Machine-learning estimates, not calculations

{"formula": "YNi2(111) on top of Y5Si3(0001)", "xc": "ML-predicted r²SCAN+rVV10", "work of separation [J/m²]": 3.21}
{"formula": "TiRu(110) on top of Dy2O3(110)", "xc": "ML-predicted r²SCAN+rVV10", "remark": "this method failed a lab check: work of separation", "work of separation [J/m²]": 2.1}
{"formula": "Hf2Te(001) on top of AlNbO4(20-1)", "xc": "ML-predicted r²SCAN+rVV10", "remark": "this method failed a lab check: work of separation", "work of separation [J/m²]": 1.14}
{"formula": "Si(111) on top of cubic GaN(100)", "xc": "ML-predicted r²SCAN+rVV10", "work of separation [J/m²]": 4.19}
{"formula": "R-3m Y2C(0001) on P-3m1 HfS2(0001)", "xc": "ML-predicted r²SCAN+rVV10", "remark": "this method failed a lab check: work of separation", "work of separation [J/m²]": 2.73}
{"formula": "Cmcm CaAg(001) on Pm-3m KTaO3(110)", "xc": "ML-predicted r²SCAN+rVV10", "remark": "this method failed a lab check: work of separation", "work of separation [J/m²]": 1.57}
{"formula": "MgTi2O5(001) on top of BaNiO3(10-10)", "xc": "ML-predicted r²SCAN+rVV10", "work of separation [J/m²]": 0.91}
{"formula": "tetragonal GeO2(100) on top of TeO3(11-20)", "xc": "ML-predicted r²SCAN+rVV10", "work of separation [J/m²]": 2.27}
{"formula": "RbSmSe2(10-11) on top of RbLuSe2(10-11)", "xc": "ML-predicted r²SCAN+rVV10", "work of separation [J/m²]": 0.62}
{"formula": "ScB2(11-20) on top of LaSeF(0001)", "xc": "ML-predicted r²SCAN+rVV10", "remark": "this method failed a lab check: work of separation", "work of separation [J/m²]": 1.05}
{"formula": "tetragonal HfO2(100) on top of GdTaO4(001)", "xc": "ML-predicted r²SCAN+rVV10", "work of separation [J/m²]": 1.85}
{"formula": "Cr(110) on SnO(001) (litharge structure)", "xc": "ML-predicted r²SCAN+rVV10", "remark": "this method failed a lab check: a work of adhesion's change between two substrates", "work of separation [J/m²]": 1.62}
{"formula": "Ag(111) bonded to NbSi2(0001)", "xc": "ML-predicted r²SCAN+rVV10", "remark": "this method has passed no lab check, and failed one on pairs that react", "work of separation [J/m²]": 2.25}
{"formula": "Al3Sc(111) bonded to HfN(001)", "xc": "ML-predicted r²SCAN+rVV10", "remark": "this method has passed no lab check, and failed one on pairs that react", "work of separation [J/m²]": 2.09}
{"formula": "Mo3B2(100) on top of Nb(110)", "xc": "ML-predicted r²SCAN+rVV10", "work of separation [J/m²]": 5.24}
{"formula": "Rh(111) on top of BaO(100)", "xc": "ML-predicted r²SCAN+rVV10", "remark": "this method failed a lab check: work of separation", "work of separation [J/m²]": 1.14}